Machine-learning estimates, not calculations

{"compound": "SnO", "space_group": "P4/nmm", "system": "Fe migration by the interstitial mechanism, tetragonal, charge 0", "method": "surrogate r2SCAN", "migration barrier [eV]": 0.63}